Estimates, from a fitted model

For each compound: ML-estimated longitudinal sound velocity [km/s]; ML-estimated Debye θ [kelvins]; ML-estimated average volume per atom [Å³ per atom]; ML-estimated bulk modulus [GPa]
Be4Si2CO10: 9 760 10.16 110
Cr3GeB: 6.7 550 11.25 189
Zr1.12Ir0.245Rh0.735Sb0.9: 5.0 310 20.1 142
Cd2SnTe2S2: 3.0 170 29.5 30.3
Ag3SbSe4: 3.0 150 26.0 38.7
Co2GeH2O5: 5.6 440 10.33 85
Na3O14Sb5: 6.1 460 12.46 114
Li2Bi0.04Se0.96O4: 4.8 400 12.17 44.3
Tb0.25Hg0.75: 2.7 140 22.7 69
Hf1.93Zr0.07Si: 5.0 350 18.67 143
CaBe2Sb2: 4.8 320 21.7 57
CrGeO3: 6.7 530 11.15 131
Sm3Si2O7F3: 6.0 450 12.47 134
TmNi2Sn: 4.4 310 16.39 122
hexagonal W0.9Mo0.1C [P-6m2, #187]: 7.3 670 10.37 398
cubic LuNi4Pd [F-43m, #216]: 5.0 340 13.80 161
Ca3Cr2(MnO4)3: 7.2 550 11.25 140
ZrCr2As2Se8: 3.5 220 22.4 38.7
monoclinic SrH4SO6 [C2/c, #15]: 4.7 340 10.73 41.1
Cr0.6Fe0.4: 6.0 520 11.71 194
Ba3GdSI7: 2.6 130 40.3 21.9
ZnSiSb2: 4.5 280 27.0 59
Co15Ge26: 5.3 400 14.21 144
rhombohedral ScTe3Ge [R-3, #148]: 3.0 190 30.0 32.5
Sn0.16Ca0.84Se: 4.6 280 26.1 52
SrHg2Sb2: 2.8 150 29.4 42.1
ordered In0.5Al0.5Bi: 3.1 160 33.7 44.7
Ti0.7Nb0.3O0.0018: 5.1 240 17.60 119
Ti2AlC0.8N0.2: 9 700 13.66 147
Rb0.73Ag0.27GaTe2 [I-42d]: 2.7 160 34.0 21.5
Eu0.7Pr0.3FeAs2: 4.1 260 20.5 66
ZrZnNi2Sn2: 5.0 330 17.35 120